amorphous Hf0.57Nb0.22Ge0.21O2.11 by ML-r²SCAN with HSE06's shift (remark: a learned potential made the glass; this method failed a lab check) => predicted Eg (Tauc) 4.49 eV
trigonal CrGe2InMg (space group #156) by ML-HSE06 => predicted energy gap 0.00 eV
amorphous B61N39 at 2.258 g/cm³ by ML-r²SCAN+rVV10 (remark: a learned potential made the glass) => formation energy E_f -0.62 eV atom⁻¹
amorphous silicon yttrium oxynitride (Y/(Si+Y) = 0.16, N/(N+O) = 0.09) by ML-r²SCAN (remark: a learned potential made the glass) => predicted band gap including tail states 4.08 eV
Ta5Si3 on top of ZnO (000-1) by ML-r²SCAN with HSE06 band edges (remark: this method failed a lab check) => Ec − EF at the interface 0.02 eV
Y15Al6Ir2C (space group Cmc21), (100) surface by ML-r²SCAN => surface energy γ 1.15 J/m^2
amorphous silicon aluminum oxynitride (Al/(Si+Al) = 0.37, N/(N+O) = 0.41) by ML-r²SCAN+rVV10 (remark: a learned potential made the glass) => formation energy E_f -2.19 eV atom⁻¹
amorphous Si0.9Mg0.1O1.9 by ML-r²SCAN (remark: a learned potential made the glass) => predicted band gap including tail states 4.81 eV
triclinic AsCsNa2 (space group #1), (112) surface plane by ML-r²SCAN+rVV10 => surface energy γ 0.31 J/m^2
Ti3Sb on top of AlN (10-10) by ML-r²SCAN => interface energy E_int 1.57 J/m^2
Fm-3m Co2FeAl(111) on C2/c CaGa4O7(100) by ML-r²SCAN+rVV10 with HSE06 band edges (remark: this method failed a lab check) => Ec − EF at the interface 1.02 eV
rhombohedral Ag2S10Ti3Y5 (space group #160) by ML-r²SCAN (remark: without LO-TO splitting) => highest-frequency Γ mode without LO–TO splitting 353 cm⁻¹
rhombohedral Bi5Ir6S2 (space group #166) by ML-r²SCAN => predicted energy gap 0.00 eV
amorphous Y0.31Al0.3Sc0.21Si0.18O1.59 by ML-HSE06 (remark: a learned potential made the glass) => predicted band gap including tail states 5.46 eV
CoBeB (space group P21/m), (012) surface by ML-r²SCAN => E_vac − EF 4.99 eV
orthorhombic CaF2H6N2 (space group #67) by ML-HSE06 => predicted energy gap 6.73 eV
rhombohedral GaO4ScZn (space group #160) by ML-r²SCAN, quasi-harmonic to first order => αV/3 at 300 K (r2SCAN) 5.6 ppm/°C
I41/amd YSi2(001) on Fd-3m ZnAl2O4(100) by ML-r²SCAN+rVV10 with HSE06 band edges (remark: this method failed a lab check) => Ec − EF at the interface 2.12 eV
ScGaO3 (space group Pna21), (010) surface by ML-r²SCAN => surface energy γ 1.51 J/m^2
Al0.0625Ga0.9375As0.75P0.25/ZnTe0.5625S0.4375 interface, coherently strained to (110)-oriented Ge by ML-HSE06 + SOC (remark: this method failed a lab check) => valence band offset Ev(Al0.0625Ga0.9375As0.75P0.25) − Ev(ZnS0.4375Te0.5625) 0.22 eV
DyCu7Al5 (space group Imm2) by ML-r²SCAN => E_f -0.34 eV atom⁻¹
monoclinic AgGeTa (space group #12), (100) surface plane by ML-r²SCAN => E_vac − EF 4.33 eV
orthorhombic FeK2O4Ti (space group #29) by ML-HSE06 => predicted energy gap 2.92 eV
NaSbO3/NaTa0.5Sb0.5O3 on NaSbO3(001) by an ML model of a dielectric-dependent hybrid + SOC (remark: this method failed a lab check) => valence band offset Ev(NaSbO3) − Ev(NaTa0.5Sb0.5O3) -0.13 eV
CoTaO4 (space group I41md) by ML-r²SCAN (remark: without LO-TO splitting) => highest-frequency Γ mode without LO–TO splitting 862 cm⁻¹
amorphous magnesium aluminum phosphorus oxynitride (Al/(Mg+Al+P) = 0.3, P/(Mg+Al+P) = 0.24, N/(N+O) = 0.5) by ML-r²SCAN+rVV10 (remark: a learned potential made the glass) => Young's modulus 152 GPa
orthorhombic CuKLu2S4 (space group #63) by ML-r²SCAN and r²SCAN+rVV10 => total (electronic + ionic) dielectric constant 13.1
orthorhombic B2BaS2Se2 (space group #36) by ML-HSE06 => electronic contribution to the dielectric constant 5.02
amorphous SiO2/HfO2 with an oxide layer of 50% Nb and 50% Te by ML-r²SCAN (remark: a learned potential made the glass; this method failed a lab check; the HfO2 is largely crystalline) => Vth shift -0.635 V
tetragonal Cl4F2Rb3Ti (space group #139) by ML-r²SCAN+U => CBM effective mass 17.6 m_e
Be6SiO8 (space group Pnma), O migration by the vacancy mechanism, charge: -2, path: the easiest by ML-HSE06 on a learned potential's paths => migration barrier 1.85 eV
tetragonal CdMg2Sb6 (space group #98) by ML-HSE06 => electronic contribution to the dielectric constant 14.9